At the ML model of the study of adsorption in HSE06 (starting from r2SCAN's structures) level, a (111)-oriented HfSn3 surface [Pm-3m] shows a HSE06 adsorption energy of F of -1.3 eV.
According to ML-r2SCAN+rVV10, cubic Na2Se(111) on top of cubic Y2O3(110) (remark: this method failed a lab check) has a work per unit area to separate the interface into two free surfaces of 0.7 J/m^2.
At the ML-r2SCAN+U and HSE06 level, MgNiPt2O6 [R3] shows a high-frequency dielectric constant of 6.1.
At the ML-r2SCAN+rVV10 with HSE06 band edges level, the Ni(100)–monolayer TiS3 interface (remark: this method failed a lab check) shows an n-SBH of 0.1 eV.
According to ML-r2SCAN with HSE06's shift, amorphous Se71Ge14As10S5 (remark: a learned potential made the glass; this method failed a lab check) has an estimated Tauc gap of 1.7 eV.
According to ML-r2SCAN meta-GGA, amorphous SiO2-Al2O3-Y2O3 (molar ratio 74.2:14.5:11.3) (remark: a learned potential made the glass) has an estimated band gap Eg including band-tail states of 4.7 eV.
At the ML-r2SCAN on a learned potential's paths level, Ba migration by the interstitial mechanism in Ba5CaO6 [C2/m] (charge: 2, path: the easiest) shows a migration barrier of 0.5 eV.
At the ML-r2SCAN meta-GGA level, La6Sn23 [Fm-3m] shows a Drude plasma energy ħΩ_p of 3.2 eV.